Estimates for ideal, clean interfaces

surrogate r2SCAN+rVV10 gives the cubic Pd3Sn(111)/cubic K2Se(111) interface (remark: this method failed a lab check: work of separation) an interfacial work of separation of 0.68 J/m^2.
surrogate r2SCAN+rVV10 predicts that the hexagonal Ho(10-11)/monoclinic HfO2(10-1) interface (remark: this method failed a lab check: work of separation) has an interfacial work of separation of 2.13 J/m^2.